Properties predicted by machine learning for possibly hypothetical materials (not calculations)

SrF₂(111) on Ca₃V₂O₈(11-2) by ML-r²SCAN+rVV10 (remark: this method failed a lab check) -> work of separation 1.0 J/m²
I41/amd TiO2(101) on P42/mnm GeO2(100) by ML-r²SCAN+rVV10 (remark: this method failed a lab check) -> work of separation 0.7 J/m²
ZnAs(010) on CuGaS₂(110), coincidence cell 2 by ML-r²SCAN+rVV10 (remark: this method failed a lab check) -> work of separation 0.8 J/m²
Pmc21 AlGaN2(110) [wurtzite (10-10)] on C2/c Nb2O5(100) by ML-r²SCAN+rVV10 (remark: this method failed a lab check) -> work of separation 1.8 J/m²
V₆Si₅(011) on ZnIn₂Te₄(001), coincidence cell 2 by ML-r²SCAN+rVV10 (remark: this method failed a lab check) -> work of separation 1.7 J/m²
Cu(111) on Cs(110) by ML-r²SCAN+rVV10 (remark: this method failed a lab check) -> work of separation 1.0 J/m²
HfRu(110) on NiSb₂(010) by ML-r²SCAN+rVV10 (remark: this method failed a lab check) -> work of separation 2.6 J/m²
ZrRh₃(100) on Hf₃Te₂(001) by ML-r²SCAN+rVV10 (remark: this method failed a lab check) -> work of separation 1.8 J/m²
Immm Sr2PdO3(101) on Fd-3m Si(100), fit 4 by ML-r²SCAN+rVV10 (remark: this method failed a lab check) -> work of separation 1.7 J/m²
Ir₄Si₅(001) on InP(110) by ML-r²SCAN+rVV10 (remark: this method failed a lab check) -> work of separation 1.7 J/m²
HfC(100) on NaCl(100), coincidence cell 2 by ML-r²SCAN+rVV10 (remark: this method failed a lab check) -> work of separation 0.4 J/m²
CuMnAs(001) on cubic ZrO₂(111) by ML-r²SCAN+rVV10 (remark: this method failed a lab check) -> work of separation 1.2 J/m²
TaN(11-20) [P-6m2] on KNiF₃(100) by ML-r²SCAN+rVV10 (remark: this method failed a lab check) -> work of separation 2.5 J/m²
R-3 Ba2BiSbO6(10-14) on Fm-3m BaS(100) by ML-r²SCAN+rVV10 (remark: this method failed a lab check) -> work of separation 0.7 J/m²
P4/mmm FePt(100) on P-62m SrP(10-10), fit 2 by ML-r²SCAN+rVV10 (remark: this method failed a lab check) -> work of separation 2.6 J/m²
Pt₅Se₄(001) on NaF(100) by ML-r²SCAN+rVV10 (remark: this method failed a lab check) -> work of separation 0.3 J/m²
VNi₃(001) on Cu₂O(111), coincidence cell 3 by ML-r²SCAN+rVV10 (remark: this method failed a lab check) -> work of separation 3.6 J/m²
Ca₂Sn(100) on Cu₂CdSiS₄(010) by ML-r²SCAN+rVV10 (remark: this method failed a lab check) -> work of separation 0.9 J/m²
Sr₂Sn(001) on bcc W(110) by ML-r²SCAN+rVV10 (remark: this method failed a lab check) -> work of separation 2.0 J/m²
Pb₂ZrTiO₆(100) [perovskite (110)] on TiO₂(101) [I4₁/amd], coincidence cell 2 by ML-r²SCAN+rVV10 (remark: this method failed a lab check) -> work of separation 1.6 J/m²
Pm-3m CoAl(111) on Im-3m W(110) by ML-r²SCAN+rVV10 (remark: this method failed a lab check) -> work of separation 5.3 J/m²
Fm-3m Ca(100) on Pm-3m PrHg(110), fit 2 by ML-r²SCAN+rVV10 (remark: this method failed a lab check) -> work of separation 1.3 J/m²
ferroelectric orthorhombic HfO₂(110) on GdInO₃(11-20) by ML-r²SCAN+rVV10 (remark: this method failed a lab check) -> work of separation 2.4 J/m²
Cmce KO(111) on P63mc ZnO(11-20) by ML-r²SCAN+rVV10 (remark: this method failed a lab check) -> work of separation 0.7 J/m²
P21/c MoO2(010) on P-3m1 CaMg2As2(0001) by ML-r²SCAN+rVV10 (remark: this method failed a lab check) -> work of separation 0.9 J/m²
Ta₃B₂(100) on Os(10-11) by ML-r²SCAN+rVV10 (remark: this method failed a lab check) -> work of separation 6.0 J/m²
Fm-3m Ag(110) on Pmc21 ScAlN2(100) [wurtzite (11-20)] by ML-r²SCAN+rVV10 (remark: this method failed a lab check) -> work of separation 1.3 J/m²
P-6m2 WC(10-10) on Cmcm YGe(001) by ML-r²SCAN+rVV10 (remark: this method failed a lab check) -> work of separation 2.7 J/m²
Nb₃Si(100) on SnO₂(101) by ML-r²SCAN+rVV10 (remark: this method failed a lab check) -> work of separation 4.1 J/m²
LaRu₂(100) on Cu₂CdSiTe₄(001) by ML-r²SCAN+rVV10 (remark: this method failed a lab check) -> work of separation 2.3 J/m²
NbAs(001) on CuAl(001) by ML-r²SCAN+rVV10 (remark: this method failed a lab check) -> work of separation 3.8 J/m²
Pnma Cr3C2(001) on Pnma NiSn(111), fit 2 by ML-r²SCAN+rVV10 (remark: this method failed a lab check) -> work of separation 3.4 J/m²